Every entry in this file is a machine-learned estimate of what the listed functional would return, not a calculated or measured result. Some random noise has been added.

Result for an overlayer of Ni(111) on IrO2(110) with carbon at a coverage of 1/2 ML at the buried interface (remark: this method has passed no lab check, and failed one on pairs that react), surrogate r2SCAN+rVV10 level, relaxed film-substrate work of separation: 2.78 J/m².
As for a layer of Ag(111) on a substrate of IrO2(100) with 7.1e14 atoms/cm² of sulfur sandwiched between them (remark: not checked against measurements), the relaxed interfacial work of separation with surrogate r²SCAN comes out at about 0.6 J/m².
Note that the surrogate r²SCAN work of separation for TiAl(101)/BeAl2O4(101) with oxygen impurities at 6.2e14 cm⁻² between film and substrate (remark: not checked against measurements) is about 1.5 J/m².
According to surrogate r2SCAN+rVV10, the work of separation (relaxed separated slabs minus the joined interface, per unit area, with the impurity on its preferred side) for an interface holding 0.38 ML of carbon between Pt(111) and CeO2(111) (remark: this method failed a lab check: a work of adhesion's change between two substrates) equals 1.6 J/m².
In the case of the Ca(001)/B-terminated ZrB2(0001) interface after the addition of 4.8e14 sulfur atoms per square centimetre (remark: this method has passed no lab check, and failed one on pairs that react), the relaxed work of adhesion from surrogate r2SCAN+rVV10 is 3.30 J/m².
The table lists the surrogate r2SCAN+rVV10 relaxed work of adhesion for Ag(111) deposited over an amount of sulfur equivalent to 0.42 ML on VN(001) (remark: this method has passed no lab check, and failed one on pairs that react) as about 1.3 J/m².
Note on a layer of Y(0001) on a substrate of YF3(010) with 8.1 nitrogen atoms per square nanometre sandwiched between them (remark: not checked against measurements): interfacial work of separation (both surfaces relaxed, impurity retained by the one that binds it more strongly) with surrogate r²SCAN is about 1.1 J/m².
With surrogate r²SCAN, the work of separation after relaxation for an interface holding fluorine at a coverage of 0.40 ML between Li(110) and Nb-terminated NbB2(0001) (remark: not checked against measurements) is 1.5 J/m².
Our surrogate r2SCAN+rVV10 estimate of the work of adhesion (energy per area to part the interface into relaxed surfaces, leaving the impurity where the energy is lower) for the Cu3Au(111)/rutile-type TiO2(110) stack with 0.69 ML of carbon between the layers (remark: this method failed a lab check: a work of adhesion's change between two substrates) is 0.8 J/m².
The work of adhesion (energy per area to part the interface into relaxed surfaces, leaving the impurity where the energy is lower) that surrogate r2SCAN+rVV10 assigns to the Cr(110)/Si2N2O(010) interface after the addition of nitrogen at 4.7 atoms per nm² (remark: this method failed its lab check) is 2.4 J/m².
For reference, the surrogate r²SCAN work of separation (relaxed separated slabs minus the joined interface, per unit area, with the impurity on its preferred side) for VSi-terminated V3Si(001) covered first with 4.6e14 chlorine atoms per square centimetre and then with Cu(001) (remark: not checked against measurements) is 0.3 J/m².
